At the ML-r2SCAN+rVV10 level, YScCu$_2$Te$_2$S$_2$ [Pm] shows a gap to the next-higher conduction band of 0.3 eV. At the ML-r2SCAN+rVV10 level, C$_{10}$H$_8$F$_2$O$_2$ [P$\bar{1}$] shows a gap to the next-higher conduction band of 0.1 eV. At the ML-r²SCAN level, Sr$_3$CdTa$_2$O$_9$ [C2] shows a gap to the next-higher conduction band of 0.1 eV. According to ML-r2SCAN+rVV10, P$_4$S$_4$ [C2/c] has a gap to the next-higher conduction band of 0.0 eV. According to ML-r2SCAN+rVV10, KRbNa$_2$Po$_2$Br$_{12}$ [P312] has a gap to the next-higher conduction band of 0.1 eV. According to ML-r2SCAN+rVV10, Ca2Hg4S3O3 [P2/c] has a gap to the next-higher conduction band of 0.7 eV. According to ML-r2SCAN+rVV10, Cs$_2$AsS$_5$ [P$\bar{1}$] has a gap to the next-higher conduction band of 0.4 eV. At the ML-r²SCAN level, GdAsO$_4$ [P$\bar{6}$2m] shows a gap to the next-higher conduction band of 1.1 eV. According to ML-r²SCAN, Sr$_4$GaTaO$_8$ [P2$_1$/c] has a gap to the next-higher conduction band of 0.1 eV. According to ML-r²SCAN, AuY3O6 [P-1] has a gap to the next-higher conduction band of 2.7 eV. According to ML-r²SCAN, Li$_2$CuI$_3$ [Cmc2$_1$] has a gap to the next-higher conduction band of 0.4 eV. At the ML-r²SCAN level, K$_2$Sc$_2$In$_{14}$S$_{11}$ [P$\bar{1}$] shows a gap to the next-higher conduction band of 0.2 eV. At the ML-r²SCAN level, Cs4Ga9 [P21/m] shows a gap to the next-higher conduction band of 0.2 eV. According to ML-r2SCAN+rVV10, Rb$_3$VS$_4$ [Pnma] has a gap to the next-higher conduction band of 0.0 eV. According to ML-r²SCAN, Rb$_3$Mg$_2$ZnF$_9$ [I$\bar{4}$] has a gap to the next-higher conduction band of 2.9 eV. According to ML-r2SCAN+rVV10, Hf$_3$TiFeS$_9$ [R$\bar{3}$m] has a gap to the next-higher conduction band of 0.1 eV. At the ML-r²SCAN level, K$_4$Ca$_3$F$_{10}$ [I4/mmm] shows a gap to the next-higher conduction band of 0.9 eV. At the ML-r²SCAN level, FrLiCl$_2$ [C2/c] shows a gap to the next-higher conduction band of 1.1 eV. According to ML-r2SCAN+rVV10, Cs$_2$SI$_4$ [Imma] has a gap to the next-higher conduction band of 0.4 eV. According to ML-r²SCAN, Li$_5$AsO$_5$ [C2/m] has a gap to the next-higher conduction band of 3.0 eV. According to ML-r2SCAN+rVV10, CaSr4S5 [Immm] has a gap to the next-higher conduction band of 0.2 eV. At the ML-r2SCAN+rVV10 level, C$_{13}$H$_{19}$Cl$_2$NO [P$\bar{1}$] shows a gap to the next-higher conduction band of 0.1 eV. According to ML-r²SCAN, CaTeO$_3$ [P2$_1$/c] has a gap to the next-higher conduction band of 0.0 eV. At the ML-r2SCAN+rVV10 level, CaZnAsBr [R$\bar{3}$m] shows a gap to the next-higher conduction band of 0.5 eV. According to ML-r2SCAN+rVV10, C$_9$H$_4$OCl$_4$ [P1] has a gap to the next-higher conduction band of 0.2 eV. According to ML-r2SCAN+rVV10, Na2Li3Br5 [C2/m] has a gap to the next-higher conduction band of 1.3 eV. At the ML-r²SCAN level, CaZnZrO4 [Imma] shows a gap to the next-higher conduction band of 0.9 eV. According to ML-r2SCAN+rVV10, Tl$_3$MnPb$_2$Cl$_9$ [P$\bar{3}$m1] has a gap to the next-higher conduction band of 0.3 eV. At the ML-r²SCAN level, Hf$_2$Zr$_2$Sc$_2$S$_5$O$_6$ [I4/mmm] shows a gap to the next-higher conduction band of 0.2 eV. According to ML-r2SCAN+rVV10, AgScSrSe3 [P21/m] has a gap to the next-higher conduction band of 0.4 eV. At the ML-r²SCAN level, Rb$_2$ZnO$_2$ [Ibam] shows a gap to the next-higher conduction band of 2.4 eV. According to ML-r2SCAN+rVV10, Zn$_2$Sn$_4$Pb$_3$F$_{24}$ [P2$_1$/c] has a gap to the next-higher conduction band of 0.1 eV.